These calculated values have been blurred a little, so none is exact.

Estimated valence band offset ΔEv (positive if lower in GaTe) for monolayer GaTe stacked on monolayer PbI2 (remark: this method failed a lab check: barrier for holes) (approximate r²SCAN+rVV10 with HSE06 band edges): about -1.1 eV.
In this work, the highest transition state energy for dopant hopping for diffusion of aluminum-site zinc via aluminum vacancies in θ-aluminum(III) oxide (q=-4) (remark: The guest and the vacancy have formal charges of one sign, so they may repel, and be kept together only by the definition) at the approximate HSE level is 1.9 eV.
For the hydrogen interstitial neighboring oxygen-site nitrogen in bixbyite scandium sesquioxide, the pairing energy (positive = bound) for (N(O)–H(i))^{+3} formed from N(O)^{+2} + H(i)^{+1} at the approximate PBE0 level of theory is about -0.1 eV.
The approximate HSE06 + SOC functional places the conduction band offset ΔEc (positive if lower in InAs0.625Sb0.375) for InSb0.375As0.625/GaSb, strained to GaSb (001) (remark: a layer has next to no gap) at 0.7 eV.
